Properties predicted by machine learning (not simulated directly).

| Formula | Space group | System | Functional | Remark | Result |
|---|---|---|---|---|---|
| (01-12)-oriented Y3LiGe2 surface | P-3m1 | - | ML-DFT-r2SCAN | - | surface energy σ 0.96 J m⁻² |
| a-Zr0.3Se0.7 | - | - | ML-r2SCAN+rVV10 | a learned potential made the glass | density (d) 5.07 g/cm³ |
| Li2BaSn3 | P6/mmm | (10-10) surface | ML-DFT-PBEsol | - | work function 2.90 eV |
| Au2BaAs2 | R-3 | - | ML-r2SCAN, quasi-harmonic to first order | - | direction-averaged linear expansion coefficient αL(300 K) computed with the r2SCAN functional 15.7 ppm/°C |